Approximate values from a learned model.

* Cr (space group #229), dilute solid solution of tin: ML-r2SCAN meta-GGA enthalpy of solution from the pure element 1.06 eV
* 1L-WSi2N4 in contact with magnesium (10-10): ML-r²SCAN+rVV10 with HSE06 band edges (remark: this method failed a lab check) electron Schottky barrier 0.44 eV
* CuIBr homobilayer: ML-r²SCAN+rVV10 (remark: this method failed a lab check) separation energy per unit area 0.226 J/m2
* a-SiO2/a-HfO2 (oxide layer: 50% Al + 50% Tl, 3.6×10¹⁴ cations/cm²): ML-r2SCAN meta-GGA (remark: a learned potential made the glass; this method failed a lab check; the HfO2 is largely crystalline) threshold-voltage change (ΔVTH) -0.729 V
* Ti7Te12 (space group P-1), (01-1) surface: an ML model of the study of adsorption in HSE06 (starting from r²SCAN+rVV10's structures) energy of hydrogen adsorption with the Heyd–Scuseria–Ernzerhof (HSE06) functional 0.20 eV
* Si-B-Al-O glass (cation ratio Si:B:Al = 59:28:13): ML-r²SCAN+rVV10 (remark: a learned potential made the glass) modulus of elasticity in tension 55 GPa
* Y2GeCl2 (space group #166), (0001) slab: ML-r²SCAN+D4 ionization potential (IP) 4.48 eV
* neodymium nitride (100) [Fm-3m]/zirconium disilicide (010) [Cmcm], lattice match 3: ML-r²SCAN+rVV10 (remark: this method failed a lab check) work of separation per unit area 2.15 J/m2
* hafnium oxide with a ZrTa overlayer: ML-r2SCAN meta-GGA (remark: a learned potential made the glass) unrelaxed Wad 3.50 J/m2
* Nb2AgCoLa (space group #119): ML-r2SCAN meta-GGA estimated energy gap 0.00 eV
* Ti3Tc2Pd (space group P4/mmm), Tc and Pd on each other's sites, charge: 0: ML-r2SCAN meta-GGA antisite pair formation energy (nearby sites) 0.28 eV
* WCo2Sr4SO12 (space group #2), Co_W–W_Co double antisite, charge: 0: ML-r²SCAN+U antisite pair formation energy (nearby sites) 2.43 eV
* Ag2InSr2SbS6 (space group #119): ML-r2SCAN meta-GGA heat of formation -1.04 eV atom⁻¹
* CdZnIn4Se8 (space group F-43m), Zn on In's site, in the growth that favours it most: ML-r²SCAN+rVV10 with HSE06 band edges (remark: further charges may be stable) formation energy with the Fermi level at midgap 0.85 eV
* W2InCuO8 (space group #15), magnesium dopant on a copper site, at the chemical potential limit most favorable to the defect: ML-r²SCAN with HSE06 band edges (remark: further charges may be stable) formation energy with the Fermi level at midgap 0.39 eV
* Cd3TcAs4Pd20 (space group #123), (113) slab: ML-r2SCAN meta-GGA surface energy σ 1.34 J/m2